Estimated by a model fitted to DFT

Compound	Functional	Remark	Work of separation [J/m²]
P4/nmm PaAs2(001) on P-6m2 NbN(10-10)	estimated r²SCAN+rVV10	-	1.9
MgAu (111) [Pm-3m]/CdTe (111)A [F-43m]	estimated r²SCAN+rVV10	this method failed a lab check: work of separation	1.1
Nb3Al2C (110) [P4132]/Pt2Si (112) [I4/mmm]	estimated r²SCAN+rVV10	-	3.8
Os (0001) [P63/mmc]/Y2C3 (110) [I-43d]	estimated r²SCAN+rVV10	-	2.9
IrO2 (110) [P42/mnm]/RbIO3 (11-20) [R3m]	estimated r²SCAN+rVV10	this method failed a lab check: work of separation	1.9
Pca21 PtGeSe(010) on Cmcm SnSe(010)	estimated r²SCAN+rVV10	-	0.5
Bi2O2Se (103) [I4/mmm]/Ga2AsP (100) [P-4m2] [zincblende (110)]	estimated r²SCAN+rVV10	-	0.8
Pnma NiGe(101) on F-43m ScNiBi(110)	estimated r²SCAN+rVV10	this method failed a lab check: work of separation	2.3
I-4 Cu2ZnSnS4(001) on P-4m2 Si3Ge(110) [diamond structure (100)]	estimated r²SCAN+rVV10	-	1.5
Mo2C (101) [Pbcn]/TaN (10-10) [P-62m]	estimated r²SCAN+rVV10	-	4.9
Mo (110) [Im-3m]/HfSi (110) [Pnma]	estimated r²SCAN+rVV10	-	4
Ti5Al2C3 (0001) [R-3m]/CaSO4 (001) [Cmcm]	estimated r²SCAN+rVV10	this method failed a lab check: work of separation	0.9